Estimated by a model fitted to DFT

Within ML-predicted HSE06, Re substituting for Al next to the V_O defect in α-Al2O3 is found to have a binding energy (positive if they attract) (Re_Al(+1) + v_O(0) → Re_Al–v_O(+1)) of 1.52 eV.
Be replacing a Ti atom next to P replacing a Ti atom in tetragonal SrTiO3 was studied in ML-predicted HSE06, where its energy lowering upon pairing, Be_Ti(-2) + P_Ti(-1) → Be_Ti–P_Ti(-3) equals 0.1 eV.
Within estimated HSE06, Cl on C's site next to Lu on C's site in C (Fd-3m) is found to have a binding energy for Cl_C(+1) + Lu_C(-1) → Cl_C–Lu_C(0) of 3.57 eV.
Within estimated HSE06, a complex of Ag at a site normally held by Ge and a single Cl atom replacing O at nearest-neighbour separation in rutile GeO2 (P42/mnm) is found to have a binding energy for all-neutral constituents of 4.04 eV.
Interstitial Mn next to interstitial O in HfZrO4 (Pc) (an ordered alloy) was studied in surrogate HSE06, where its pair binding energy (Mn_i(+3) + O_i(-2) → Mn_i–O_i(+1)) equals 1.74 eV.
A complex of a Ba_Hf substitution and a silicon atom occupying an oxygen site in monoclinic HfO2 was studied in surrogate HSE06, where its binding energy (positive if they attract) (Ba_Hf(-2) + Si_O(0) → Ba_Hf–Si_O(-2)) equals 1.28 eV.
Within estimated HSE06, B occupying one W site in the first coordination shell of the Ga-on-W substitution in 2H-WSe2 is found to have a binding energy (attraction positive) for B_W(0) + Ga_W(0) → B_W–Ga_W(0) of 0.73 eV.
The 1NN complex of the Sn_Mg substitutional defect with Na at an interstitial site in MgO (Fm-3m) was studied in ML-estimated HSE06, where its binding energy for Sn_Mg(-1) + Na_i(+1) → Sn_Mg–Na_i(0) equals 0.63 eV.
Within surrogate HSE06, B on Mo's site next to C on Mo's site in 2H-MoS2 is found to have a binding energy for B_Mo(-2) + C_Mo(-1) → B_Mo–C_Mo(-3) of 0.14 eV.
Al on La's site next to P on La's site in hexagonal La2O3 was studied in ML-predicted HSE06, where its binding energy in the neutral charge state equals 0.5 eV.
Within ML-predicted HSE06, a complex of Lu substituting for Hf and an extra, interstitial O atom in hafnon (HfSiO4) is found to have a pair binding energy for a Fermi level at the valence band's top of 1.05 eV.
Within surrogate HSE06, Ga substituting for Zn next to one Li atom in an interstitial position in wurtzite ZnO (P63mc) is found to have a reaction energy gain for Ga_Zn(+1) + Li_i(+1) → Ga_Zn–Li_i(+2) of -0.56 eV.
The 1NN complex of a single Lu atom replacing Ga with K substituting for Ga in β-Ga2O3 was studied in surrogate HSE06, where its complex binding energy with E_F at the host's own trapped hole's level equals 0.03 eV.
Within estimated HSE06, one Ca atom in place of a host Si atom immediately neighbouring an extra O atom between lattice sites in sinoite (Si2N2O) is found to have an association energy for Ca_Si(+1) + O_i(+1) → Ca_Si–O_i(+2) of 1.65 eV.
The C_Si-Ta_Si pair in 3C-SiC was studied in surrogate HSE06, where its equilibrium binding energy at the conduction band's bottom equals 0.14 eV.
Within ML-predicted HSE06, interstitial lithium paired with an extra, interstitial oxygen atom in α-quartz SiO2 is found to have a binding energy of the complex formed via Li_i(+1) + O_i(-2) → Li_i–O_i(-1) of 3.05 eV.